OTaMn₄B₄ (P4/mmm)
functional: ML-DFT-r2SCAN
reflectance (450 nm): 49.6 %

Sr₂TeF₂ (I4/mmm)
functional: ML-DFT-r2SCAN
total infrared intensity: 1237 km/mol

AgAl(TeO₄)₂ (C2/m)
functional: ML-DFT-r2SCAN
refractive index: 1.98

Sc6Pt5Ga (I4/m)
functional: ML-DFT-r2SCAN
reflectance (dip in reflectance): 25.2 %

orthorhombic SnWO₄(010) covered by t-ZrO₂(100)
functional: ML-r2SCAN+rVV10
interface dipole: -0.26 eV

Y₆Cu₃GeTe₃As₂P (R3m)
functional: ML-r2SCAN+rVV10
Debye temperature: 322 K

La4Pt (Cmce)
functional: ML-r2SCAN+rVV10
Young's modulus: 38.2 GPa

SrIrGa (P4/nmm)
functional: ML-DFT-r2SCAN
lowest plasma frequency: 0.74 eV

Ca₂In₃Sc₂ (C2/m)
functional: ML-DFT-r2SCAN
interband ε2 (1.5 eV): 23.5

Sr₂GeSb₄O₁₃ (I4̄)
functional: ML-DFT-r2SCAN
largest longitudinal e: 0.68 C/m²

Ca₁₆Y₈Al₃Sn₄Ge₂ (P3̄m1)
functional: ML-DFT-r2SCAN
resistivity times mean free path along best axis: 53.0 ×10⁻¹⁶ Ω m²

ordered Rb₁.₅Na₁.₅BrO (P1̄)
functional: ML-DFT-r2SCAN
estimated least direct gap: 2.02 eV

Bi4Ge5OsO18 (P1)
functional: ML-DFT-r2SCAN
magnon bandwidth: 5.6 meV

Sr₃LaAg₄O₁₂ (Pm)
functional: ML-r2SCAN+U
Debye temperature: 359 K

MgFeLaO₄ (Pnma)
functional: ML-r2SCAN+U
hole density of states mass: 4.5 m_e

MgP₂O₆ (Pbcn), neutral oxygen-site vacancy, O-rich
functional: ML-DFT-r2SCAN
change of net moment: 0.00 μB